an ML model of a dielectric-dependent hybrid with spin–orbit coupling predicts that Sr0.5Pb0.5TiO3/SrHf0.75Sn0.25O3 on PbSnO3(001) (remark: this method failed a lab check) has an electron barrier from the first layer into the second of 2.60 eV.